# Values estimated by a neural network for known or invented materials

compound  symmetry  functional  predicted band gap [eV]
BiCa$_2$Lu$_9$O$_{18}$Y  #156  ML-HSE06  0.93